Estimated by a model fitted to DFT

Crystal	Space group	Case	Functional	Result
zircon, ZrSiO4	-	tin replacing a silicon atom beside gallium substituting for silicon	estimated HSE06	binding energy for Ga_Si(+1) + Sn_Si(0) → Ga_Si–Sn_Si(+1) 0.14 eV
α-Al2O3	-	Ge_Al-Mn_i complex	ML-predicted HSE06	binding energy of the complex formed via Ge_Al(+1) + Mn_i(+1) → Ge_Al–Mn_i(+2) -0.18 eV
Hf0.5Zr0.5O2 in hafnia's polar orthorhombic form, with Hf and Zr in alternate (001) planes	-	Cd_Hf-La_Zr pair	ML-HSE06	equilibrium binding energy at the host's own trapped hole's level 0.65 eV
alpha-GaN	-	C on N's site next to interstitial Co	surrogate HSE06	charge-conserving binding energy for C_N(0) + Co_i(+2) → C_N–Co_i(+2) 1.74 eV
β-Ga2O3	-	one C atom in place of a host O atom and Sb on the Ga sublattice on neighbouring sites	estimated HSE06	energy released by the reaction C_O(+4) + Sb_Ga(+2) → C_O–Sb_Ga(+6) -1.88 eV
A-type La2O3	-	complex of C on the La site and S replacing an O atom	surrogate HSE06	binding energy of the neutral pair 1.93 eV
bixbyite Sc2O3	-	Ga on Sc's site next to P on Sc's site	estimated HSE06	complex binding energy for total charge +2 0.48 eV
β-Si3N4	-	nearest-neighbor pair of a V_Si vacancy and a boron atom occupying a silicon site	surrogate HSE06	binding energy of the pair in charge state 0 1.29 eV
monoclinic HfO2	P21/c	Mn on Hf's site next to a vacancy of O	ML-estimated HSE06	energy gain upon Mn_Hf(0) + v_O(+2) → Mn_Hf–v_O(+2) 0.47 eV
monoclinic ZrO2	-	In-on-Zr substitution next to the Cd-on-Zr substitution	ML-HSE06	binding energy (positive if they attract) (Cd_Zr(0) + In_Zr(0) → Cd_Zr–In_Zr(0)) 0.8 eV
Ge (germanium)	-	pair made of a substitutional boron atom and a substitutional vanadium atom	estimated HSE	binding energy (positive if they attract) (B_Ge(-1) + vanadium_Ge(+1) → B_Ge–vanadium_Ge(0)) 0.3 eV
B4 ZnO	-	N occupying one O site next to one C atom in place of a host O atom	estimated HSE06	defect-pair binding energy for C_O(+2) + N_O(+1) → C_O–N_O(+3) 3.56 eV